Estimates for ideal, clean interfaces

cubic TmIn3(100) grown on trigonal Ho2O2Se(0001) by ML-estimated r2SCAN+rVV10 (remark: this method failed a lab check: work of separation) => work of separation 1.2 J/m²
cubic GeTe(110) grown on cubic Ca2Ta2O7(110) by ML-estimated r2SCAN+rVV10 => work of separation 0.47 J/m²